Neural-network predictions (not simulated directly)

We ran ML-r2SCAN+rVV10 on rhombohedral ScBiH$_{2}$Br$_{4}$ in R-3 (temperature: 300) and found that its κ$_{L}$ (avg., isotopically pure, 300 K, r2SCAN-BTE) is 1.61 W m-1 K-1.